Estimates, from a fitted model

# ML-estimated band gap [eV]; ML-estimated thermal conductivity [W/(m K)]; ML-estimated enthalpy of formation [eV/atom]; ML-estimated hardness [gigapascals]
Cs2SeI6 = 1.30, 0.416, -0.77, 0.66
YTeBiSO = 0.43, 1.16, -1.7, 2.1
In0.97Ga0.03Cu0.75Ag0.2Te2 = 0.95, 1.88, -0.32, 1.7
YbSeFeO2 = 1.21, 3.29, -2.2, 5.2
CsNa2As (Fm-3m, #225) = 0.77, 0.87, -0.50, 1.1
AgIn(PO3)4 = 4.66, 2.04, -2.2, 5.2
RbCl0.5Br0.5 = 7.47, 2.13, -2.1, 0.09
NaYbZn2S4 = 2.59, 2.39, -1.5, 2.7
BSeI = 2.81, 4.24, -0.12, 1.9
La4Ga3.6Al2.4O15 = 4.87, 3.25, -3.2, 10
ZnIn2Se3.4Te0.6 (I-42m, #121) = 1.68, 2.04, -0.68, 1.9
Li2ZnSiSe4 = 3.08, 2.31, -1.0, 2.4
Gd1.9Sn2Bi0.1O7 = 4.77, 2.76, -2.8, 13
Ho(SbS2)3 = 1.29, 0.90, -0.78, 1.3
Ba2HfO6Rh = 1.21, 3.77, -2.8, 11
Te2As2O9 = 3.93, 3.07, -1.3, 4.5